| compound | symmetry | functional | maximum ωLO(Γ) [1/cm] |
|---|---|---|---|
| Na4UCr4O16 | I41/a | ML-r2SCAN+U | 1026 |